ML-r2SCAN+rVV10 predicts that a (110)-oriented La6NOSn2 surface [#225] has a work function of 2.67 eV.